Formula & Space group & Case & Functional & Remark & Result \\
\hline
strontium lithium telluride (SrLi$_2$Te$_2$) & Pnma & - & ML-r2SCAN+rVV10 & - & effective mass of a hole (m*$_h$) 0.67 m_e \\
InAlAs (In fraction 0.6875)/In$_{0.5}$Ga$_{0.5}$As$_{0.5}$Sb$_{0.5}$ heterojunction grown on InP(001) & - & - & ML-HSE06+SOC & this method failed a lab check & band offset VBM(In$_{0.6875}$Al$_{0.3125}$As) − VBM(In$_{0.5}$Ga$_{0.5}$As$_{0.5}$Sb$_{0.5}$) -0.67 eV \\
a-Ti$_{0.42}$Zr$_{0.28}$Y$_{0.19}$Lu$_{0.11}$O$_{1.85}$ & - & - & ML-r2SCAN with HSE06's shift & a learned potential made the glass; this method failed a lab check & estimated E$_g$ (Tauc) 4.36 eV \\
Ca-Ni-Ga compound Ca$_3$Ni$_4$Ga$_2$ & C2/m & - & ML-r²SCAN & - & Drude plasma frequency 3.93 eV \\
ZnGaAsS & R3m & Zn-site Li (LiZn) & ML-HSE06 & further charges may be stable & (0/1−) thermodynamic transition level above the valence band edge 0.03 eV \\
titanium zinc carbide (TiZn$_2$C$_2$) & P-3m1 & neutral C vacancy (VC), carbon-rich environment & ML-r²SCAN & - & formation energy E$_f$ -0.08 eV \\
Nb$_3$Pt–amorphous ZrO$_2$ interface, with 4.5 interfacial O atoms per nm² & - & - & ML-r²SCAN & a learned potential made the glass & unrelaxed work of adhesion 3.60 J m-2 \\
Al$_{10}$Fe$_4$CuPdPt$_4$ & P4/m & (100) slab & ML-r²SCAN & - & surface energy γ 1.67 J m-2 \\